These calculated values have been blurred a little, so none is exact

{"compound": "o-HfO2", "space_group": "Pca21", "system": "Ti on Hf's site next to interstitial O", "method": "approximate HSE06", "thermodynamic charge transition level (-2/-3) from the valence band [eV]": 4.3}
{"compound": "wurtzite AlN", "space_group": "P63mc", "system": "Li on Al's site next to Sc on Al's site", "method": "approximate HSE06", "thermodynamic charge transition level (+1/0) from the valence band [eV]": 0.16}
{"compound": "SiC", "system": "interstitial As atoms with charge +3, 4H", "method": "approximate r2SCAN", "kinetic barrier to long-range diffusion (within the (0 0 1) plane) [eV]": 2.32}
{"compound": "m-ZrO2", "system": "empty Zr lattice site in the first coordination shell of a single Ta atom replacing Zr", "method": "approximate HSE06", "remark": "the host may rearrange around Ta_Zr–v_Zr(+1); the host may rearrange around Ta_Zr–v_Zr(0)", "charge transition level (+1/0) below the conduction band minimum [eV]": 2.99}
{"compound": "θ-Al2O3", "system": "Ga on Al's site next to Si on Al's site", "method": "approximate HSE06", "binding energy for E_F pinned at the valence band's top [eV]": -0.08}